Estimates, from a fitted model

# ML-estimated fundamental band gap [electronvolts]; ML-estimated static relative permittivity; ML-estimated shear modulus μ [GPa]; ML-estimated Debye temperature [kelvins]
AgSbPbSe₃: 0.76, 70, 15.7, 161
Cs0.97Rb0.03InSn2S6: 2.48, 11.9, 13.8, 195
TaPdO₂F₃: 2.42, 9.3, 32.4, 281
K₂Ca₂(TeO₄)₃: 3.46, 10.8, 47.4, 411
Mo₁₈Ge₀.₇O₄₈.₃: 1.42, 11.4, 31.0, 362
LiRu0.85Ir0.15S2O8: 2.20, 6.4, 27.9, 388
Rb₀.₉₇K₀.₀₃LaS₂: 3.83, 10.9, 22.6, 246
Sr₃Sc₂Cu₂Se₂O₅ (I4/mmm): 2.83, 18.9, 44.5, 335
Pb₃In₂(PO₄)₄: 3.89, 18.2, 36.5, 334
BaAl2S6Si (Fdd2): 4.04, 10.9, 21.7, 304
HoCl₃O₁₂: 7.63, 6.7, 15.4, 289
Ge₀.₁Sr₀.₉Se₀.₉S₀.₁: 2.76, 11.6, 27.8, 255
Co₀.₀₆Zn₀.₉₄Te₆O₁₃: 3.28, 17.4, 24.7, 266
Ba₂ZnCu₂Se₂O₂ (I4/mmm): 2.16, 18.2, 36.5, 250
BaPr₂Te₅S₁₄: 1.64, 19.0, 15.9, 205
BaZnGeO₄ (Ama2): 4.89, 9.4, 34.2, 345